YMnOSe (P4/nmm), O vacancy / ML-hybrid DFT (HSE06) (remark: further charges may be stable) / transition level ε(+/0) measured from the VBM: 1.19 eV